Surrogate-model predictions for known or invented materials:

GdRbSe2 (10-17) (space group R-3m), from the bulk band edges by ML-HSE06 => ionization potential 4.71 eV
Y2CuAuO4 (space group P-6m2), (0001) surface, from the bulk band edges by ML-HSE06 => ionization potential 5.21 eV
B2MoO6 (010) (space group P222_1), from the bulk band edges by ML-r2SCAN => ionization potential 8.86 eV
Hf2O6Ti (10-10) (space group P321), from the bulk band edges by ML-HSE06 => ionization potential 8.47 eV
F10Fe2Xe (100) (space group P-1), from the bulk band edges by ML-HSE06 => ionization potential 10.19 eV
C7H12Li2O11Cl (010) (space group P-1), from the bulk band edges by ML-HSE06 => ionization potential 6.67 eV
CaS5Sn2 (10-1) (space group P-1), from the bulk band edges by ML-r2SCAN+rVV10 => ionization potential 6.21 eV
Sn2H3CPO3F2 (001) (space group P-1), from the bulk band edges by ML-HSE06 => ionization potential 6.28 eV
Ag2O2Zn (001) (space group P2_1/c), from the bulk band edges by ML-HSE06 => ionization potential 5.96 eV
C7H7CoNO6 (110) (space group C2/c), from the bulk band edges by ML-HSE06 => ionization potential 6.57 eV
CrF6Mg (0001) (space group R-3), from the bulk band edges by ML-HSE06 => ionization potential 10.97 eV
AgCrP2S6 (space group P2/c), (11-1) surface, from the bulk band edges by ML-HSE06 => ionization potential 6.50 eV